Estimates for ideal, clean interfaces

{"compound": "orthorhombic ScAlN₂ (100) [wurtzite (11-20)] covered by hexagonal vanadium diboride (101̄1)", "method": "ML-r²SCAN+rVV10", "remark": "this method failed a lab check: work of separation", "ideal work of separation [J/m2]": 1.82}
{"compound": "cubic barium zirconate (100) covered by cubic Ti₃AlC (100)", "method": "ML-r²SCAN+rVV10", "remark": "this method failed a lab check: work of separation", "ideal work of separation [J/m2]": 3.36}
{"compound": "hexagonal ruthenium (0001) covered by cubic HfRu (110)", "method": "ML-r²SCAN+rVV10", "ideal work of separation [J/m2]": 4.86}
{"compound": "hexagonal technetium (0001) covered by orthorhombic titanium monosilicide (210)", "method": "ML-r²SCAN+rVV10", "ideal work of separation [J/m2]": 4.25}